{"compound": "PtZn8Te7", "space_group": "F-43m", "method": "ML-HSE06", "predicted band gap [eV]": 1.1}